Surrogate-model predictions

Q: What does ML-HSE06 give for a Fe substitutional on Si next to a Fe substitutional on Si (Fe_Si–Fe_Si) in alpha-quartz SiO2 [P3221, trigonal]?
A: The complex binding energy for (Fe_Si–Fe_Si)^{-} formed from Fe_Si^{-} + Fe_Si^{0} (> 0 is attractive) is 0.58 eV.

Q: What does estimated HSE06 give for a Sn substitutional on Ga next to a Ba substitutional on Ga (Sn_Ga–Ba_Ga) in zinc-blende GaAs?
A: The complex binding energy for (Ba_Ga–Sn_Ga)^{2+} formed from Ba_Ga^{+} + Sn_Ga^{+} (> 0 is attractive) is -0.1 eV.

Q: What does estimated HSE06 give for a W substitutional on Hf next to a K substitutional on Hf (W_Hf–K_Hf) in m-HfO2?
A: The complex binding energy for Fermi level at the host's own trapped hole's level (> 0 is attractive) is -0.38 eV.

Task: estimate the ML-estimated HSE06 result for Cd on Al's site next to I on O's site in alpha-Al2O3 [R-3c].
Answer: complex binding energy for (Cd_Al–I_O)^{2+} formed from Cd_Al^{0} + I_O^{2+} (> 0 is attractive) 1.65 eV

Q: What does ML-HSE06 give for a Se substitutional on N next to a Ge substitutional on Ga (Se_N–Ge_Ga) in hexagonal GaN?
A: The complex binding energy for neutral pair from neutral constituents (> 0 is attractive) is -0.7 eV.

Q: What does estimated HSE06 give for a P vacancy next to a F substitutional on P (V_P–F_P) in zinc-blende InP [F-43m, cubic]?
A: The complex binding energy for (F_P–V_P)^{3+} formed from F_P^{2+} + V_P^{+} (> 0 is attractive) is -0.08 eV.

Q: What does estimated HSE06 give for a Na substitutional on Ga next to a N substitutional on O (Na_Ga–N_O) in monoclinic Ga2O3?
A: The complex binding energy for (N_O–Na_Ga)^{0} formed from N_O^{+} + Na_Ga^{-} (> 0 is attractive) is 1.75 eV.

Q: What does estimated HSE06 give for a Hf substitutional on Al next to a Cl substitutional on N (Hf_Al–Cl_N) in wurtzite AlN [P63mc, hexagonal]?
A: The complex binding energy for Fermi level at the valence band maximum (> 0 is attractive) is -1.23 eV.